Machine-learned estimates follow: all values approximate what the named method would give, and none is a calculation or measurement. Some random noise has been added.

We report the surrogate HSE06 complex binding energy (sum of the two neutral formation energies minus that of the neutral pair) for an extra W atom between lattice sites next to the O_i defect in SiGe (F-43m) as 0.5 eV.
Evaluating the full dissociation energy (cost of separating the cluster into a vacancy and individual dopants, all neutral) for the In3BV complex in Ge (Fd-3m) with surrogate HSE06 gives 2.8 eV.
Estimated neutral-pair binding energy (positive when the pair is more stable than its separate neutral parts) for substitutional F on the Si site paired with Cu on a host lattice site at nearest-neighbour distance in Si (Fd-3m) (surrogate HSE06): about 1.88 eV.
If surrogate HSE06 is used for the Sb_Ge substitutional defect in the first coordination shell of Re at a site normally held by Ge in SiGe (remark: all defects neutral), the resulting binding energy is 1.4 eV.
